## Hf3Ni4Sb2As2 (space group No. 121)
ML-r2SCAN meta-GGA results
electron polaron binding: 5 meV

## ZnCu4Al3 (space group No. 12)
ML-r2SCAN meta-GGA results
lowest plasma frequency: 6.45 eV